crystal; symmetry; method; estimated band gap [eV]
trigonal GaGeSe3; P-31m; ML-HSE; 1.37
trigonal La6CaGa3AsSe13; P3; ML-HSE; 2.23
monoclinic Ga2GeB2O8; P21/c; ML-HSE; 5.50
tetragonal Rb2NaTiOF5; I4mm; ML-HSE; 6.05
Y2Sc4Te6Se3; Cm; ML-HSE; 0.94
tetragonal MgGa2PbAs4; I-42m; ML-DD-r2SCANH with spin-orbit coupling; 0.55
trigonal KTlMo2O8; P-3m1; ML-HSE; 4.77
trigonal GeMn2O6; P-31m; ML-HSE; 2.83